Output of a DFT surrogate for materials that may not exist.

According to ML-HSE06, a substitutional Se impurity at the N site (Se_N) in orthorhombic ordered Sc0.8Al0.2N (Pmn21) (remark: further charges may be stable) has a transition level above valence band (+1/0) of 1.39 eV.